Predictions of a model fitted to DFT for known or invented materials:

Calculations on the (112) surface of SnSc<sub>2</sub>As (Cmcm, #63) with ML-RPBE yield an E<sub>ads</sub>(H) from RPBE of -0.14 eV.
Calculations on the (11-20) surface of AgThLiAs<sub>2</sub> (P3m1, #156) with an ML model of the study of adsorption in HSE06+D4 (starting from r²SCAN+rVV10's structures) yield a HSE06+D4 adsorption energy of oxygen of -0.62 eV.
With ML-r2SCAN, we obtain for the (010) surface of Sc<sub>5</sub>AsTe<sub>5</sub> (C2/m, #12) a NH<sub>2</sub> adsorption energy using the regularized-restored SCAN (r²SCAN) functional of -0.61 eV.
With ML-r2SCAN, we obtain for the (001) surface of Pt<sub>9</sub>Co (P2<sub>1</sub>, #4) a HCOO adsorption energy using the regularized-restored SCAN (r²SCAN) functional of -1.03 eV.
With ML-r2SCAN, we obtain for the (012) surface of AlZn<sub>3</sub>Ag<sub>6</sub> (P2<sub>1</sub>/m, #11) a H adsorption energy (r2SCAN) of 0.02 eV.
With ML-RPBE, we obtain for the (001) surface of SnPb<sub>4</sub>Tl<sub>4</sub> (I4/mmm, #139) an E<sub>ads</sub>(H) from RPBE of 0.60 eV.
Calculations on the (100) surface of Mn<sub>2</sub>Ti<sub>2</sub>YLaSi<sub>2</sub>Ge<sub>2</sub> (I-4m2, #119) with ML-r2SCAN yield an O adsorption energy (r2SCAN) of -2.80 eV.
Calculations on the (11-1) surface of RuCrNaSe<sub>2</sub>O<sub>2</sub> (Pm, #6) with ML-BEEF-vdW, on RPBE's structures yield a BEEF-vdW hydrogen adsorption energy E<sub>ads</sub> of -0.41 eV.
With ML-RPBE, we obtain for the (021) surface of Hf3Ge6Bi2C (Cmcm) an E<sub>ads</sub>(O) from RPBE of -0.55 eV.
Calculations on the (110) surface of BaY<sub>2</sub>S<sub>4</sub> (Ama2, #40) with an ML model of the study of adsorption in HSE06 (starting from r²SCAN+rVV10's structures) yield an E<sub>ads</sub>(H) from HSE06 of 0.97 eV.
With an ML model of the study of adsorption in HSE06+D4 (starting from r²SCAN's structures), we obtain for the (011) surface of Fe3Mn3Pd2 (Pmm2) a HSE06+D4 adsorption energy of oxygen of -1.13 eV.
Calculations on the (201) surface of Ir4SiP (P4/mmm) with ML-RPBE yield an OH adsorption energy using the revised PBE functional of Hammer, Hansen and Nørskov of -0.04 eV.
Calculations on the (001) surface of AlThGe (P4/nmm, #129) with an ML model of the study of adsorption in HSE06 (starting from r²SCAN's structures) yield an E<sub>ads</sub>(O) from HSE06 of -1.42 eV.
With ML-r2SCAN, we obtain for the (110) surface of Zr<sub>2</sub>P<sub>3</sub>S (P4mm, #99) a N adsorption energy (r2SCAN) of -0.12 eV.
Calculations on the (010) surface of PdMoB (Cmcm, #63) with an ML model of the study of adsorption in HSE06+D4 (starting from r²SCAN's structures) yield a HSE06+D4 adsorption energy of oxygen of 0.75 eV.
Calculations on the (210) surface of HfRhNb (Pnma) with ML-RPBE yield an E<sub>ads</sub>(H) from RPBE of -0.75 eV.
Calculations on the (001) surface of La2Pt8As (P4/mmm) with an ML model of the study of adsorption in HSE06 (starting from r²SCAN+rVV10's structures) yield an energy of adsorption of CO from the Heyd–Scuseria–Ernzerhof (HSE06) functional of -1.49 eV.
Calculations on the (010) surface of Zn2AgPd2Pt7 (Cm) with ML-RPBE yield a CH<sub>3</sub> adsorption energy using the revised PBE functional of Hammer, Hansen and Nørskov of 0.71 eV.
Calculations on the (112) surface of Co<sub>4</sub>ScB<sub>4</sub> (P4<sub>2</sub>/nmc, #137) with ML-RPBE yield an E<sub>ads</sub>(H) from RPBE of -0.54 eV.
With an ML model of the study of adsorption in HSE06 (starting from r²SCAN's structures), we obtain for the (0001) surface of CuCr<sub>6</sub>ScGe<sub>5</sub> (P-6m2, #187) an E<sub>ads</sub>(S) from HSE06 of -2.52 eV.
With ML-RPBE, we obtain for the (100) surface of SnAu<sub>2</sub>PdBa (I4mm, #107) an E<sub>ads</sub>(H) from RPBE of 0.00 eV.
With ML-RPBE, we obtain for the (0001) surface of Cu<sub>2</sub>Bi<sub>12</sub>Hg<sub>2</sub>Rh<sub>11</sub>Pd<sub>4</sub> (R-3m, #166) an E<sub>ads</sub>(O) from RPBE of 2.15 eV.
With an ML model of the study of adsorption in HSE06+D4 (starting from r²SCAN+rVV10's structures), we obtain for the (131) surface of Ti3Sn9Sb4 (P-1) a HSE06+D4 adsorption energy of sulfur of -1.48 eV.
Calculations on the (0001) surface of NiPt<sub>4</sub>Ce (P6/mmm, #191) with ML-RPBE yield an E<sub>ads</sub>(S) from RPBE of -1.89 eV.